Approximate values: calculated results with some random noise added.

Checked the approximate DFT-r2SCAN grain boundary segregation free energy for Ru in Ag at 450 K and got 0.1 eV.
System: iodine in aluminum at 500 K; functional: approximate DFT-r2SCAN; grain boundary segregation free energy: -2.08 eV.
Checked the approximate DFT-r2SCAN grain boundary segregation free energy for selenium in rhodium at 900 K and got -0.9 eV.
Next is vanadium solute in hcp Co at 850 K, where approximate DFT-r2SCAN puts the grain boundary segregation free energy at about -0.24 eV.
Checked the approximate DFT-r2SCAN grain boundary segregation free energy for nitrogen in cobalt at 750 K and got about -0.6 eV.
The approximate DFT-r2SCAN result for the grain boundary segregation free energy of hydrogen in palladium at 550 K is -0.07 eV.
Our approximate DFT-r2SCAN estimate of the grain boundary segregation free energy for Sn in Ta at 400 K is -0.5 eV.
The approximate DFT-r2SCAN number for the grain boundary segregation free energy of cadmium in tungsten at 550 K is -1.16 eV.
